These calculated values have been blurred a little, so none is exact

[approximate HSE06] monoclinic zirconium oxide, pair made of substitutional Si on the Zr site and substitutional Ga on the Zr site: association energy (positive if bound) for neutral pair from neutral constituents = 0.47 eV
[approximate HSE06] ferroelectric orthorhombic hafnium dioxide, pair made of an O vacancy and substitutional Ti on the Hf site (remark: the host may rearrange around Ti_Hf(+2)): association energy (positive if bound) for Fermi level at the host's own trapped hole's level = 0.43 eV